Surrogate-model predictions

ML-predicted r²SCAN+rVV10 run on film of Ti2GaN(10-10) (P6_3/mmc) on LaCu2(10-11) (P6/mmm) finished: separation work = 1.54 J/m2
ML-predicted r²SCAN+rVV10 run on film of ThS2(100) (Pnma) on InPO4(010) (Cmcm) finished: separation work = 0.97 J/m2